Approximate values from a learned model (not calculations).

strontium cobalt molybdenum oxide Sr3Co2MoO9 (Pmm2, orthorhombic)
functional: ML-r2SCAN+U
bulk modulus B: 153 GPa

Ta2C (0001) (anti-CdI2 type) covered by Ni (111)
functional: ML-r2SCAN+rVV10
remark: this method failed a lab check
ideal work of separation: 5.60 J m-2